{"compound": "Si/Ge1−xSnx (x = 0.03125) heterojunction, pseudomorphic on Si0.59375Ge0.40625(001)", "method": "ML-HSE06 with spin–orbit coupling", "remark": "this method failed a lab check", "valence band discontinuity ΔEv (positive if higher in Si) [eV]": -0.92}
{"compound": "TiSi(110) deposited on TiAl3(101)", "method": "ML-r2SCAN+rVV10", "remark": "this method failed a lab check", "interface separation energy [J m⁻²]": 3.01}
{"compound": "crystalline RhTaN2 electrode on a-HfO2", "method": "ML-DFT (r2SCAN)", "remark": "a learned potential made the glass", "rigid work of separation [J m⁻²]": 1.88}
{"compound": "CuK2ICl3", "space_group": "Amm2", "system": "for T = 300 K", "method": "ML-r2SCAN+rVV10", "isotopically pure lattice thermal conductivity [W m⁻¹ K⁻¹]": 0.60}
{"compound": "In3Ag4Sr2", "space_group": "Cmce", "system": "neutral Sr monovacancy (V_Sr), strontium chemical potential at its upper limit", "method": "ML-DFT (PBEsol)", "E_f [eV]": 2.25}
{"compound": "Ca2CoSiAg2Se3S3", "space_group": "P-1", "method": "ML-G0W0 with spin-orbit coupling", "predicted E_gap [eV]": 1.97}
{"compound": "AlGa2Ba", "space_group": "C2/m", "method": "ML-DFT (r2SCAN)", "formation energy per atom [eV atom⁻¹]": -0.45}
{"compound": "Sn3Fe on amorphous ZrO2", "method": "ML-DFT (r2SCAN)", "remark": "a learned potential made the glass", "rigid work of separation [J m⁻²]": 0.40}
{"compound": "NaP", "space_group": "P212121", "system": "Ge on P's site", "method": "ML-r2SCAN with HSE06 band edges", "remark": "further charges may be stable", "charge-state transition level (+/0) referenced to the VBM [eV]": 0.16}
{"compound": "crystalline V3MoN4 electrode on a-Al2O3", "method": "ML-DFT (r2SCAN)", "remark": "a learned potential made the glass", "rigid work of separation [J m⁻²]": 1.25}
{"compound": "TiNiAl", "space_group": "P-62m", "system": "(10-10) surface", "method": "ML-DFT (r2SCAN)", "vacuum work function [eV]": 4.18}
{"compound": "AlP/GaAs1−xPx (x = 0.625) heterojunction, pseudomorphic on In0.4375Ga0.5625P(001)", "method": "ML-HSE06 with spin–orbit coupling", "remark": "this method failed a lab check", "valence band discontinuity ΔEv (positive if higher in AlP) [eV]": -0.74}
{"compound": "Rb2Cd3I8", "space_group": "Cm", "method": "ML-r2SCAN and r2SCAN+rVV10", "static εr": 7.0}
{"compound": "single-layer MoS2 with an a-Zr0.8Ti0.2O1.45N0.36 overlayer", "method": "ML-r2SCAN with hybrid band edges", "remark": "a learned potential made the glass; this method failed a lab check", "conduction band discontinuity ΔEc (positive if higher in Zr0.8Ti0.2O1.45N0.36) [eV]": 1.28}
{"compound": "single-layer BiOI contacted by Ir(100)", "method": "ML-r2SCAN+rVV10", "unrelaxed W_sep [J m⁻²]": 0.97}
{"compound": "cubic perovskite UKO3", "method": "ML-r2SCAN+U", "CBM effective mass [m_0]": 2.05}